Surrogate-model predictions

We ran estimated r2SCAN+rVV10 on Fe(110) on YF3(111) (β-YF3 structure) (remark: this method failed a lab check: a work of adhesion's change between two substrates) and found that its work of separation is 0.89 J m⁻². We ran estimated r2SCAN+rVV10 on the monoclinic CuAl(001)/tetragonal SrHBr(001) interface (remark: this method failed a lab check: work of separation) and found that its work of separation is 0.41 J m⁻². When the tetragonal NbPd3(001)/fluorite-type NiSi2(111) interface is calculated with estimated r2SCAN+rVV10, the work of separation is 3.57 J m⁻². We ran estimated r2SCAN+rVV10 on Pnma IrSi(101) on Fddd TiSi2(010) and found that its work of separation is 3.13 J m⁻². We ran estimated r2SCAN+rVV10 on P213 PdGa(110) on Fm-3m Pd(111) and found that its work of separation is 3.87 J m⁻². When the α-Pt2Si(100)/rhombohedral PdCoO2(01-12) interface is calculated with estimated r2SCAN+rVV10, the work of separation is 2.04 J m⁻². When the orthorhombic RuAs2(001)/orthorhombic AgCuS(100) interface is calculated with estimated r2SCAN+rVV10, the work of separation is 1.27 J m⁻². When P3121 Te(10-10) on R-3m NaRhO2(10-14) is calculated with estimated r2SCAN+rVV10, the work of separation is 0.96 J m⁻².